Calculated results with some random noise added

formula; symmetry; case; functional; remark; result
4H-SiC; P63mc; nearest-neighbour configuration of a single As atom replacing Si and a single As atom replacing Si; approximate HSE06; a level of As_Si–As_Si(0) may be missing; charge-neutral pair binding energy -0.24 eV
HfO2; Pca21; nearest-neighbour configuration of Ta at a site normally held by Hf and Mg on the Hf sublattice; approximate HSE06; the host may rearrange around Mg_Hf–Ta_Hf(+1); ε(+1/-1) above the valence band maximum 0.84 eV
α-Al2O3; -; +3 state of mobile interstitial Ga; approximate r2SCAN; -; migration barrier (in all three dimensions) 2.78 eV
GaN; -; Sb interstitial with charge +3, wurtzite; approximate HSE06; In r2SCAN another form that isn't compact lies up to 0.1 eV below the one that the barrier counts from; energy barrier for diffusion (excluding formation) (within the (0 0 1) plane) 1.3 eV